Surrogate-model predictions

ML-HSE06 predicts that the N_i-Na_i pair in monoclinic HfO2 (space group P21/c) has a binding energy (positive if they attract) (N_i(-3) + Na_i(+1) → N_i–Na_i(-2)) of 1.17 eV.

surrogate HSE06 predicts that the Hf_Al-Na_Al pair in theta-Al2O3 (space group C2/m) has an energy released by the reaction Hf_Al(+1) + Na_Al(0) → Hf_Al–Na_Al(+1) of 0.4 eV.